ML estimates for materials that may not exist.

Calculations on the ML SnS/As(01-12) interface with ML-r2SCAN+rVV10 yield an unrelaxed interfacial cleavage energy of 0.41 J/m^2. Calculations on substitutional niobium on the zirconium site in tetragonal Ba3Zr2O7 (I4/mmm) with ML-DFT-HSE06 (remark: further charges may be stable) yield a trap level Et − Ev (+1/0) of 3.87 eV.